BaCu2Te2 (space group I4/mmm, No. 139), neutral Cu vacancy (VCu), at the Cu-rich extreme / ML-r²SCAN / E_form: -0.50 eV
CsTe2S4 (space group P1, No. 1) / ML-r²SCAN / valence-band hole effective mass: 1.45 mₑ